Neural-network predictions for known or invented materials (not simulated directly).

Calculations on the Li_Hg defect in Ga₂Hg₃CdAg₂S₈ in #1 (at the chemical potential limit most favorable to the defect) with ML-r2SCAN with HSE06 band edges (remark: further charges may be stable) yield a defect formation energy ΔHD,q (q = 0, EF = EV) of 0.88 eV.
Calculations on Mg₂SrBaO₂Te₂ in #156 with ML-r²SCAN yield a maximum longitudinal g coefficient of 77 mV m/N.